Machine-learning estimates, not calculations

K (100) (Im-3m) on GdAlO3 (001) (Pnma)
functional: surrogate r²SCAN+rVV10
remark: this method failed a lab check: work of separation
work of separation: 0.56 J/m²

Pm-3n Nb3Au(111) on I41/amd CaCrO4(100)
functional: surrogate r²SCAN+rVV10
remark: this method failed a lab check: work of separation
work of separation: 2.93 J/m²

WC (11-20) (P-6m2) on Al5C3N (0001) (P6_3/mmc)
functional: surrogate r²SCAN+rVV10
remark: this method failed a lab check: work of separation
work of separation: 2.6 J/m²

Pd7Se2 (001) (P2_1/c) on YGe3 (010) (Cmcm)
functional: surrogate r²SCAN+rVV10
work of separation: 3.68 J/m²

Al2TiO5 (010) (Cmcm) on SiO2 (01-11) (P3_221)
functional: surrogate r²SCAN+rVV10
work of separation: 1.72 J/m²

Pt2Si (112) (I4/mmm) on Li2CeP2 (0001) (P-3m1)
functional: surrogate r²SCAN+rVV10
remark: this method failed a lab check: work of separation
work of separation: 1.42 J/m²

Sc (0001)/wolframite-type InTaO4 (−111) stack
functional: surrogate r²SCAN+rVV10
remark: this method failed a lab check: a work of adhesion's change between two substrates
work of separation: 3.7 J/m²

P4/mmm CuAu(001) on Im-3m Ta(110)
functional: surrogate r²SCAN+rVV10
work of separation: 4.06 J/m²

WC (10-11) (P-6m2) on Cd (10-11) (P6_3/mmc)
functional: surrogate r²SCAN+rVV10
work of separation: 2.42 J/m²

PdGa (100) (P2_13) on Ti3AlC2 (0001) (P6_3/mmc)
functional: surrogate r²SCAN+rVV10
work of separation: 3.7 J/m²

Zr(0001) on NaTaO3(001) (orthorhombic perovskite structure)
functional: surrogate r²SCAN+rVV10
remark: this method failed a lab check: a work of adhesion's change between two substrates
work of separation: 2.3 J/m²

Y (0001)/MoSi-terminated A15-type Mo3Si (001) stack
functional: surrogate r²SCAN+rVV10
remark: this method has passed no lab check, and failed one on pairs that react
work of separation: 3.19 J/m²